ML-hybrid DFT (HSE06) predicts that GeSb$_2$O$_6$ (space group P312) has a predicted band-gap energy of 2.61 eV.

ML-hybrid DFT (HSE06) gives Sr$_2$YF$_7$ (space group P6$_3$/mmc) a predicted band-gap energy of 8.76 eV.

ML-hybrid DFT (HSE06) predicts that Eu$_2$AuGa$_2$O$_8$ (space group Pbcn) has a predicted band-gap energy of 0.59 eV.

ML-G0W0 with spin-orbit coupling predicts that CuGeF$_4$ (space group P3) has a predicted band-gap energy of 4.60 eV.